Surrogate-model predictions for materials that may not exist (not simulated directly)

Ti3SiC2 MAX phase, (10-10) face
functional: ML-DFT-r2SCAN
adsorption energy of F by r2SCAN: -1.8 eV

trigonal BiCoTeO6 (P-31c)
functional: ML-r2SCAN+U
shear modulus: 75 GPa

Rh, dilute Ga impurity
functional: ML-DFT-r2SCAN
heat of solution from its element: -1.2 eV

monoclinic Sn(SeO3)2 (P2_1/c), F_O defect, in the growth that favours it most
functional: ML-r2SCAN with HSE06 band edges
remark: further charges may be stable
formation energy with Fermi level in mid gap: 0.8 eV